Estimates, from a fitted model

Columns: ML-estimated polycrystalline bulk modulus [GPa]; ML-estimated Debye temperature [K]; ML-estimated total thermal conductivity [W/(cm K)]; ML-estimated linear thermal expansion coefficient [10⁻⁶/K]
RbGeSeO$_{6}$ is 53, 348, 0.030, 15.4
Sc2Cu3Si3O12 is 141, 591, 0.046, 6.0
K$_{3}$Zn$_{3}$W$_{2}$F$_{21}$ is 29.0, 266, 0.012, 19.7
SrB$_{2}$ is 99, 566, 0.34, 8.8
Nb$_{5}$Si$_{4}$ is 197, 531, 0.17, 8.3
SrCaP$_{2}$H$_{2}$O$_{8}$ is 67, 469, 0.019, 14.8
Fe$_{0.3}$Te$_{0.7}$Ni$_{3}$ [Pm$\bar{3}$m] is 152, 312, 0.13, 13.1
Ta$_{1.3}$Cu$_{0.7}$H$_{0.94}$ is 196, 338, 0.34, 8.9
Rb$_{0.92}$K$_{0.08}$CoF$_{3}$ is 76, 393, 0.030, 16.4
Se(FeSb3)4 is 88, 286, 0.018, 13.2
Li3Si2 is 40.6, 538, 0.09, 22.4
LaCu is 47.5, 170, 0.20, 14.6
SmSn5Co is 75, 243, 0.17, 15.6
BaBrCl is 31.6, 197, 0.010, 29.5
ZrRe$_{1.9}$O$_{0.1}$ is 258, 287, 0.12, 6.2
CoI3 is 14.0, 122, 0.011, 29.2
Sr2GaIrO6 is 176, 377, 0.027, 9.8
B$_{10.8}$Y$_{1.2}$Se is 164, 782, 0.29, 6.1
Sr$_{3}$Mg$_{2}$O$_{6}$ is 109, 471, 0.033, 12.7
Zn$_{0.85}$Cu$_{0.15}$NbO$_{5.5}$H$_{4}$ is 64, 428, 0.017, 12.1
Gd$_{2}$Al$_{4}$O$_{9}$ is 179, 642, 0.078, 7.4
GdP$_{2}$Ir$_{2}$ is 177, 285, 0.11, 9.4
Cr$_{2}$ZnTi$_{2}$Se$_{4}$S$_{4}$ is 73, 303, 0.014, 11.5
Ca$_{2}$ReMoO$_{6}$ is 176, 499, 0.044, 9.2
ErCd$_{3}$P$_{3}$ is 66, 272, 0.028, 10.9
MnNb$_{0.092}$S$_{0.828}$ is 65, 332, 0.022, 15.4
Li$_{3}$AlO$_{3}$ is 89, 773, 0.059, 15.2
InSbSe$_{4}$ is 30.6, 173, 0.011, 13.5
CeScS$_{3}$ is 85, 332, 0.014, 12.6
Na$_{4}$Fe$_{2}$Ge$_{4}$MoO$_{16}$ is 71, 389, 0.023, 11.2
Sr$_{3}$Ga$_{2}$Se$_{6}$ is 39.5, 209, 0.0080, 13.2
Sc3Sn7 is 69, 269, 0.19, 15.8